These calculated values have been blurred a little, so none is exact

The 1NN complex of Mg at a site normally held by Si with Mg substituting for Si in α-quartz SiO2 was studied in approximate HSE06 (remark: Mg_Si–Mg_Si(-3) may not be converged; Mg_Si–Mg_Si can rearrange into a lower defect), where its ε(-2/-3) referenced to the valence band edge equals 4.48 eV. Within approximate r2SCAN, the -2 state of the Al_Si-V_Si pair in SiC (space group F-43m) (3C, unpaired electrons: 3) (remark: The lowest form has the vacancy as far from the guest as the definition allows, so they may repel, and be kept together only by the definition; If the spin changes on the way, to 1 unpaired electrons, the barrier in r2SCAN could be as low as 3.68 eV; If the spin changes on the way, to 1 unpaired electrons, the barrier in HSE06 could be as low as 3.61 eV) is found to have a migration barrier (in all three dimensions) of 4.42 eV. Within approximate HSE06, Cu in interstitial configuration in the 0 charge state in silicon (unpaired electrons: 1) (remark: At the lowest form or the saddle a carrier is only weakly bound, and spreads over much of the supercell) is found to have a migration barrier (in all three dimensions) of 0.04 eV. Within approximate HSE06, Mg at a site normally held by Hf adjacent to a single W atom replacing Hf in monoclinic HfO2 is found to have a location of ε(-1/-2) above the valence band edge of 4.09 eV.